Surrogate-model predictions

crystal  method  remark  work of separation [J/m²]
germanium monosulfide (001) on potassium bismuth sulfide (11-20)  ML-estimated r2SCAN+rVV10  -  0.33
rhombohedral alumina(0001) on CaMg2Bi2(0001)  ML-estimated r2SCAN+rVV10  -  2.16
R-3 CaSnO3(01-12) on F-43m VFeSb(100)  ML-estimated r2SCAN+rVV10  -  2.03
terbium(0001) on YZn(111)  ML-estimated r2SCAN+rVV10  -  2.56
platinum(111) in contact with C-terminated ditungsten carbide (110) (ζ-Fe2N structure)  ML-estimated r2SCAN+rVV10  this method has passed no lab check, and failed one on pairs that react  3.83
titanium(III) oxide (11-20) on BaAg5(10-10)  ML-estimated r2SCAN+rVV10  -  1.19
NbIr(100) on silver gallium sulfide (101)  ML-estimated r2SCAN+rVV10  this method failed a lab check: work of separation  2.61
Ti5Si4(001) on SrHg(110)  ML-estimated r2SCAN+rVV10  -  1.83
Hf5Si3(10-10) on diplatinum silicide (112)  ML-estimated r2SCAN+rVV10  -  4.1
P4/nmm HfSiS(001) on Pm-3m LiTl(110)  ML-estimated r2SCAN+rVV10  -  0.66
tetragonal barium titanate (100) on aluminum arsenide (110)  ML-estimated r2SCAN+rVV10  -  0.97
molybdenum phosphide (10-11) on ferric oxide (10-11)  ML-estimated r2SCAN+rVV10  this method failed a lab check: work of separation  2.44
molybdenum(110) on rubidium oxide (110)  ML-estimated r2SCAN+rVV10  this method failed a lab check: work of separation  1.17
La(111) on MgTiO3(0001) (ilmenite structure)  ML-estimated r2SCAN+rVV10  this method failed a lab check: a work of adhesion's change between two substrates  1.38
hafnium monosilicide (001) on dinickel germanide (100)  ML-estimated r2SCAN+rVV10  -  3.59
Pm-3m MgPd(111) on Fm-3m LaTe(100)  ML-estimated r2SCAN+rVV10  -  1.73
P42/mnm MgF2(100) on F-43m AlAs(110)  ML-estimated r2SCAN+rVV10  -  0.6
Fm-3m Au(111) on Pa-3 RuTe2(111)  ML-estimated r2SCAN+rVV10  this method failed a lab check: work of separation  1.57
yttrium monoselenide (100) on thorium mononitride (100)  ML-estimated r2SCAN+rVV10  -  1.01
platinum manganese (110) on Ta2AlC(0001)  ML-estimated r2SCAN+rVV10  -  4.71
NdMg2(110) on fcc cobalt(111)  ML-estimated r2SCAN+rVV10  -  2.93
YPd3(110) on niobium disilicide (10-10)  ML-estimated r2SCAN+rVV10  -  3.77
YPd3(100) on gold(100)  ML-estimated r2SCAN+rVV10  -  3.59
CoPt(100) on Ba3SnO(100)  ML-estimated r2SCAN+rVV10  -  2.43